Approximate values from a learned model

1. tetragonal Y5LiS8 (I-4, #82): ML-DFT-HSE06 estimated band gap 2.83 eV
2. triclinic K9Cd6Ru3WO21 (P-1, #2): ML-DFT-HSE06 estimated band gap 2.15 eV
3. rhombohedral Tl3Ce3US8 (R-3m, #166): ML-DFT-HSE06 estimated band gap 2.35 eV
4. tetragonal Cd16O8SeS7 (I-4, #82): ML-HSEsol estimated band gap 1.18 eV
5. monoclinic BaHgYSbO6 (P21, #4): ML-DD-RSH-CAM with spin-orbit coupling estimated band gap 4.50 eV
6. monoclinic FeGa8Sr7F40 (C2, #5): ML-DFT-HSE06 estimated band gap 4.09 eV
7. ZrMoO4 (I41md): ML-DFT-HSE06 estimated band gap 1.03 eV
8. NbH4FeMo2O8 (Pnma): ML-DFT-HSE06 estimated band gap 2.50 eV
9. triclinic MgGaAlO4 (P1, #1): ML-GW (G₀W₀@r2SCAN) estimated band gap 6.50 eV
10. ZnB6N6 (Pmm2): ML-DFT-HSE06 estimated band gap 0.76 eV
11. C28F28CuN2O8 (P-1): ML-DFT-HSE06 estimated band gap 3.19 eV
12. hexagonal NaBeP (P-6m2, #187): ML-DFT-HSE06 estimated band gap 1.70 eV
13. Zn2Au2O3 (I41/amd): ML-DFT-HSE06 estimated band gap 1.40 eV
14. cubic MoNiGa (F-43m, #216): ML-DFT-HSE06 estimated band gap 0.00 eV
15. monoclinic Sc6SnTe5 (C2/m, #12): ML-DFT-HSE06 estimated band gap 0.00 eV
16. trigonal Mg3Se4 (P-3m1, #164): ML-DFT-HSE06 estimated band gap 1.72 eV
17. orthorhombic Cs2TlCr3Br9 (Pna21, #33): ML-DFT-HSE06 estimated band gap 1.93 eV
18. orthorhombic RuMo23N48 (C222, #21): ML-DFT-HSE06 estimated band gap 0.38 eV
19. hexagonal RbMgAs (P63/mmc, #194): ML-GW (G₀W₀@r2SCAN) estimated band gap 1.89 eV
20. orthorhombic cesium fluoroborate (CsBF4) (Pnma, #62): ML-GW (G₀W₀@r2SCAN) estimated band gap 11.26 eV
21. monoclinic Ca6Cd2CuO9 (C2/m, #12): ML-DFT-HSE06 estimated band gap 3.39 eV
22. orthorhombic K3VSe4 (Pnma, #62): ML-DFT-HSE06 estimated band gap 2.13 eV
23. Ba4Ca2RuO8 (P42/nmc): ML-DFT-HSE06 estimated band gap 1.62 eV
24. monoclinic Bi2CdS4 (C2/m, #12): ML-G0W0 with spin-orbit coupling estimated band gap 1.68 eV